Estimated by a model fitted to DFT

{"formula": "MoC(10-10) covered by MoN(10-10)", "xc": "ML-estimated r²SCAN+rVV10", "work of separation per unit area [J/m^2]": 4.3}
{"formula": "C2/m HgCdO2(010) on Fm-3m Xe(100)", "xc": "ML-estimated r²SCAN+rVV10", "work of separation per unit area [J/m^2]": 0.2}
{"formula": "CaMg2Sb2(0001) covered by BaMg2Bi2(0001)", "xc": "ML-estimated r²SCAN+rVV10", "work of separation per unit area [J/m^2]": 1.4}
{"formula": "orthorhombic CaSnO3(001) covered by CuBSe2(101)", "xc": "ML-estimated r²SCAN+rVV10", "work of separation per unit area [J/m^2]": 1.3}
{"formula": "Ag(100) covered by Ir(110)", "xc": "ML-estimated r²SCAN+rVV10", "work of separation per unit area [J/m^2]": 3.2}
{"formula": "Ni(110) covered by DyH2(110)", "xc": "ML-estimated r²SCAN+rVV10", "work of separation per unit area [J/m^2]": 2.7}
{"formula": "B13C2(0001) covered by Os(0001)", "xc": "ML-estimated r²SCAN+rVV10", "work of separation per unit area [J/m^2]": 5.4}
{"formula": "TiGe2(010) covered by LaGa2(0001)", "xc": "ML-estimated r²SCAN+rVV10", "work of separation per unit area [J/m^2]": 2.2}